crystal, space group, theory, result
CsScHBV2O9, P-1, ML-r²SCAN, electronic permittivity 3.21
RuSbS, Pmm2, ML-r²SCAN, electronic permittivity 18.3
orthorhombic NaFeF3 (sodium iron trifluoride), Cmcm, ML-r2SCAN+U and HSE06, electronic permittivity 2.16
orthorhombic KCuO2 (potassium cuprate(III)), Immm, ML-HSE06, electronic permittivity 3.48
monoclinic Ba4MoW3I2O12F6, Cm, ML-r²SCAN, electronic permittivity 3.61
trigonal ScSnSe3 (scandium tin selenide), P-31m, ML-r2SCAN and r2SCAN+rVV10, electronic permittivity 8.2
monoclinic Sr3Te2O8, C2, ML-HSE06, electronic permittivity 3.38
monoclinic Ba2PtHfO6 (barium platinum hafnium oxide), C2/m, ML-HSE06, electronic permittivity 4.80
monoclinic Be4ZnIn2Ag2S10, P2/m, ML-r²SCAN, electronic permittivity by r2SCAN 7.42
triclinic Hg4Ru3Pb8IO24, P1, ML-r²SCAN, electronic permittivity 8.7
tetragonal Ca4ZnSe2O3, P4/nmm, ML-r²SCAN, electronic permittivity by r2SCAN 4.73
orthorhombic KZnVO4 (potassium zinc vanadium oxide), Pnma, ML-HSE06, electronic permittivity 2.94
tetragonal Tl3CoBr5 (thallium cobalt bromide), I4/mcm, ML-HSE06, electronic permittivity 4.57
monoclinic Nb2WMo2O14 (niobium tungsten molybdenum oxide), C2/c, ML-HSE06, electronic permittivity 4.60
rhombohedral CaMnF6 (calcium manganese fluoride), R-3, ML-r2SCANh, electronic permittivity 2.26
monoclinic Sr3Pd2MoO9 (strontium palladium molybdenum oxide), C2, ML-r2SCAN+U and PBEsol+U, electronic permittivity 14.1